These calculated values have been blurred a little, so none is exact.

At the approximate r2SCAN+rVV10 with HSE06 band edges level, the valence band offset ΔEv (positive if lower in InGaO3) for the cubic ZnGa2O4(111)/hexagonal InGaO3(0001) interface is about 0.9 eV.
The predicted valence band offset ΔEv (positive if lower in Sb2AsS2) for the kesterite-type Cu2ZnGeTe4(100)/monoclinic Sb2AsS2(20-1) interface, using approximate r2SCAN+rVV10 with HSE06 band edges, is -0.3 eV.
For the monoclinic MgWO4(110)/cubic C(110) interface, the approximate r2SCAN+rVV10 with HSE06 band edges valence band offset ΔEv (positive if lower in C) is about -2.69 eV.
The short answer is that the approximate r2SCAN+rVV10 with HSE06 band edges valence band offset ΔEv (positive if lower in Lu2O3) for the cubic InP(110)/bixbyite Lu2O3(110) interface is 2.1 eV.
The value we adopt for the approximate r2SCAN+rVV10 with HSE06 band edges valence band offset ΔEv (positive if lower in BaAgSb) of the orthorhombic YCuS2(100)/hexagonal BaAgSb(10-12) interface is -2.15 eV.
With the approximate r2SCAN+rVV10 with HSE06 band edges functional, the valence band offset ΔEv (positive if lower in Y3Al5O12) for the tetragonal ZnGa2Te4(100)/cubic Y3Al5O12(100) interface works out to about 2.15 eV.
For a system consisting of the hexagonal InN(11-20)/B3 BeTe(110) interface, the approximate r2SCAN+rVV10 with HSE06 band edges valence band offset ΔEv (positive if lower in BeTe) is -0.57 eV.
Applied to the orthorhombic Sb2Se3(101)/rhombohedral CsICl2(11-20) interface, approximate r2SCAN+rVV10 with HSE06 band edges gives the valence band offset ΔEv (positive if lower in CsICl2) as 0.43 eV.
The approximate r2SCAN+rVV10 with HSE06 band edges number for the valence band offset ΔEv (positive if lower in SrCuAs) of the cubic SrTiO3(100)/hexagonal SrCuAs(10-10) interface is -3.6 eV.
Q: What is the approximate r2SCAN+rVV10 with HSE06 band edges valence band offset ΔEv (positive if lower in Rb3AuO) for the rhombohedral MgTiO3(01-12)/cubic Rb3AuO(110) interface? A: about -3.4 eV.
The approximate r2SCAN+rVV10 with HSE06 band edges valence band offset ΔEv (positive if lower in CaF2) for Fm-3m ScN(100) on Fm-3m CaF2(111) is about 5.83 eV.
When the B1 MgO(100)/tetragonal FeF2(110) interface is treated with approximate r2SCAN+rVV10 with HSE06 band edges, the valence band offset ΔEv (positive if lower in FeF2) is about -2.35 eV.
Evaluating the valence band offset ΔEv (positive if lower in CaMg2Sb2) for R-3m SrCN2(01-12) on P-3m1 CaMg2Sb2(0001) with approximate r2SCAN+rVV10 with HSE06 band edges gives -2.77 eV.
Question: For P-4m2 AlInP2(001) [zincblende (100)] on Fm-3m YN(100), what is the valence band offset ΔEv (positive if lower in YN) in approximate r2SCAN+rVV10 with HSE06 band edges? Answer: 0.48 eV.
We report the approximate r2SCAN+rVV10 with HSE06 band edges valence band offset ΔEv (positive if lower in BAs) for I41/a ZrGeO4(001) on F-43m BAs(100) as -3.91 eV.
Density functional theory with approximate r2SCAN+rVV10 with HSE06 band edges puts the valence band offset ΔEv (positive if lower in PbSe) for the defect chalcopyrite ZnAl2Te4(100)/cubic PbSe(100) interface at -1.58 eV.
